| formula | theory | unrelaxed work of separation [J/m²] |
|---|---|---|
| monolayer WSSe (S side down) on Rh(100) | ML-r2SCAN+rVV10 | 1.63 |
| monolayer ZrSe2 on Ti(10-11) | ML-r2SCAN+rVV10 | 2.79 |
| single-layer BiOCl on a ZrN(100) electrode | ML-r2SCAN+rVV10 | 0.99 |
| single-layer MoSSe (S side down) on an Ir(111) electrode | ML-r2SCAN+rVV10 | 1.41 |